Estimates from a network trained on simulations for real and hypothetical materials:

| crystal | symmetry | case | theory | ionization energy [eV] |
|---|---|---|---|---|
| BaLaMgNbO6 | R3 | (02-21) surface, from the bulk band edges | ML-HSE | 6.65 |
| LuH16C8O2F2(010) surface | P-1, no. 2 | from the bulk band edges | ML-HSE | 6.18 |